According to ML-r²SCAN, BaMg2Sb2 in P-3m1 (at 300 K) has a κ_ph ∥ c of 6.3 W m⁻¹ K⁻¹.
At the ML-r²SCAN level, BaLa₂ZnS₅ in I4/mcm, no. 140 (at 300 kelvin) shows a κ_ph ∥ c of 1.34 W m⁻¹ K⁻¹.
At the ML-r²SCAN level, Al₃GaGe₄Se₉S₃ in Cmc2₁, no. 36 (at 300 kelvin) shows a κ_ph ∥ c of 1.34 W m⁻¹ K⁻¹.
According to ML-r²SCAN, Tl2Fe2Cu2Ag2F15 in P-1 (at 300 K) has a κ_ph ∥ c of 0.66 W m⁻¹ K⁻¹.
According to ML-r²SCAN, NaAgF₄ in I4/mcm, no. 140 (at 300 kelvin) has a κ_ph ∥ c of 1.90 W m⁻¹ K⁻¹.
According to ML-r2SCAN+rVV10, Ba₆NbVAs₆O₂ in P-1, no. 2 (at 300 kelvin) has a κ_ph ∥ c of 1.31 W m⁻¹ K⁻¹.
According to ML-r2SCAN+rVV10, BaYAgTe₂Se in Cmcm, no. 63 (at 300 kelvin) has a κ_ph ∥ c of 1.78 W m⁻¹ K⁻¹.
According to ML-r²SCAN, Mg₇Zn₃F₂₀ in Pmn2₁, no. 31 (at 300 kelvin) has a κ_ph ∥ c of 4.9 W m⁻¹ K⁻¹.